Output of a DFT surrogate.

Within ML-r2SCAN+rVV10, amorphous Sn23Ge46Te31 (remark: a learned potential made the glass) is found to have a gravimetric density of 5.7 g/cm^3.

amorphous Si0.79B0.21O0.55N0.897 was studied in ML-r2SCAN+rVV10 (remark: a learned potential made the glass), where its gravimetric density equals 2.7 g/cm^3.

amorphous Ge39Sb26Se35 was studied in ML-r2SCAN+rVV10 (remark: a learned potential made the glass), where its gravimetric density equals 5.2 g/cm^3.

Within ML-r2SCAN+rVV10, Zn52Al28P20 glass (remark: a learned potential made the glass) is found to have a gravimetric density of 4.6 g/cm^3.

amorphous Sr51Si49 oxynitride with 16% N was studied in ML-r2SCAN+rVV10 (remark: a learned potential made the glass), where its gravimetric density equals 3.7 g/cm^3.

Within ML-r2SCAN+rVV10, amorphous Bi38Ge8Te54 (remark: a learned potential made the glass) is found to have a gravimetric density of 6.5 g/cm^3.

Within ML-r2SCAN+rVV10, amorphous Si73Ni22Al5 oxynitride with 72% N (remark: a learned potential made the glass) is found to have a gravimetric density of 3.3 g/cm^3.

amorphous Sn42Si30Ga28 oxide was studied in ML-r2SCAN+rVV10 (remark: a learned potential made the glass), where its gravimetric density equals 4.9 g/cm^3.

Within ML-DFT-r2SCAN, Mo55Co15P30 glass (remark: a learned potential made the glass) is found to have a gravimetric density of 8.4 g/cm^3.

amorphous Al0.59Y0.41O0.947N0.368 was studied in ML-r2SCAN+rVV10 (remark: a learned potential made the glass), where its gravimetric density equals 4.1 g/cm^3.

Within ML-r2SCAN+rVV10, amorphous Fe47Hf23Sr17Si13 oxynitride with 19% N (remark: a learned potential made the glass) is found to have a gravimetric density of 5.9 g/cm^3.

Within ML-r2SCAN+rVV10, a-Si₂₈.₇B₁₀.₆O₃₅.₈N₂₄.₉ (remark: a learned potential made the glass) is found to have a gravimetric density of 2.4 g/cm^3.

Within ML-r2SCAN+rVV10, amorphous Sr55Ni32Ge13 oxide (remark: a learned potential made the glass) is found to have a gravimetric density of 4.7 g/cm^3.

Within ML-r2SCAN+rVV10, amorphous Ga36Ge39Se25 (remark: a learned potential made the glass) is found to have a gravimetric density of 5.1 g/cm^3.

Within ML-DFT-r2SCAN, Ta69Mg18Zr13 glass (remark: a learned potential made the glass) is found to have a gravimetric density of 12.2 g/cm^3.

Within ML-r2SCAN+rVV10, amorphous Ge28As8Te25S39 (remark: a learned potential made the glass) is found to have a gravimetric density of 4.0 g/cm^3.